Provenance: each value below was estimated by a machine-learned model emulating the named method, and none was calculated or measured. Some random noise has been added.

The short answer is that the ML-estimated DFT-r2SCAN segregation energy (negative when the best interface site is more stable than a site inside the semiconductor) for one Cr atom in an interstitial position at the interface of Si (111) with an overlayer of RhSn2 (relaxed from COD 1523795) (remark: an idealized interface) is -1.2 eV.
The table lists the ML-estimated DFT-HSE06 E_bind (energy cost of separating the pair) for neutral defects for Bi on O's site next to S on O's site in anatase TiO2 (I41/amd) as 0.7 eV.
At the ML-estimated DFT-HSE06 level, the pair binding energy (neutral pair from neutral constituents, energy released on pairing) for the Zr(i)-C(i) complex in GaN is about 2.69 eV.
For Pd (111) on Ta2C (01-12) (anti-CdI2 type) with 5.5 atoms/nm² of P between them (remark: this method has passed no lab check, and failed one on pairs that react), the relaxed work of separation (impurity left on the energetically preferred surface) at the ML-estimated r²SCAN+rVV10 level of theory is about 3.6 J/m2.
[ML-estimated DFT-r2SCAN] The segregation energy (best interface site versus semiconductor bulk, negative values favour pile-up) for a single Ru interstitial located at the Si (100)/Sb boundary (remark: an idealized interface) is -0.92 eV.
System: substitutional Ge on the Si site at the interface of Si (111) with an overlayer of Li (remark: an idealized interface); functional: ML-estimated DFT-r2SCAN; minimum segregation energy (interface minus semiconductor interior, at the most favourable site): -0.18 eV.
The value we adopt for the ML-estimated DFT-HSE06 interstitial detachment energy (cost of moving the added interstitial far from the cluster, all species neutral) of the S interstitial added to the vacancy-dopant cluster SbV in Si (silicon) is about 4.4 eV.
For a vacancy whose nearest neighbours include one As and three B in diamond-cubic Ge (Fd-3m), the total binding energy (neutral cluster relative to all its separate neutral parts, positive if bound) at the ML-estimated DFT-HSE06 level of theory is 2.16 eV.
System: the Ta (110)/MoSi2 (001) (molybdenum disilicide type) stack with 9.8e14 F atoms per square centimetre between the layers (remark: this method has passed no lab check, and failed one on pairs that react); functional: ML-estimated r²SCAN+rVV10; relaxed work of separation (cost per unit area of detaching the film, with the impurity on the more favourable face): 0.4 J/m2.
The ML-estimated DFT-HSE06 data give the total association energy (energy released when the vacancy and all dopants come together, all species neutral) for the vacancy-centred TeSn2V cluster in diamond cubic silicon as 4.5 eV.
What does ML-estimated DFT-r2SCAN give for the work of separation after relaxation of Hf-terminated HfB2 (0001) (aluminium diboride type) covered first with O at an areal density of 9.4 nm^-2 and then with W (110) (remark: not checked against measurements)? about 1.5 J/m2.
The predicted complex binding energy (neutral defects, isolated defects minus complex) for Te on O's site next to Te on O's site in hexagonal La2O3 (P-3m1), using ML-estimated DFT-HSE06, is about -1.2 eV.
Property: binding energy Eb (> 0 is attractive) for neutral defects; system: an Y–Cr defect pair (Y_Zn–Cr_i) in zinc telluride; ML-estimated DFT-HSE06 value: 0.7 eV.
If ML-estimated DFT-HSE06 is used for the titanium-zirconium pair ($\mathrm{Ti_{i}}$–$\mathrm{Zr_{i}}$) in cuprite Cu$_2$O, the resulting E$_b$ for neutral pair from neutral constituents (energy released on pairing) is 0.7 eV.
If ML-estimated DFT-HSE06 is used for the N-Nb pair (N_O–Nb_Zr) in zircon (ZrSiO₄), the resulting binding energy (neutral defects, isolated defects minus complex) is 4.22 eV.
For ZnO (10-10) (wurtzite type) coated with Bi (0001), with 1.14 ML of Ti at the boundary (remark: this method failed a lab check: a work of adhesion's change between two substrates), ML-estimated r²SCAN+rVV10 gives the work of separation as 1.5 J/m2.
The ML-estimated DFT-r2SCAN value of the bulk-to-interface segregation energy for the Li_i defect where CaSi meets Ge (100) (remark: an idealized interface) is -0.22 eV.
At the ML-estimated r²SCAN+rVV10 level, the work of separation (relaxed separated slabs minus the joined interface, per unit area, with the impurity on its preferred side) for the Pt3Sn (111)/O-terminated PdCoO2 (0001) (delafossite type) stack with Al at 9.0 atoms per nm² between the layers (remark: this method has passed no lab check, and failed one on pairs that react) is 4.5 J/m2.
